Neural-network predictions for possibly hypothetical materials:

When bilayer HfTeSe is calculated with ML-r2SCAN+rVV10 (remark: this method failed a lab check), the work of separation is 0.29 J/m².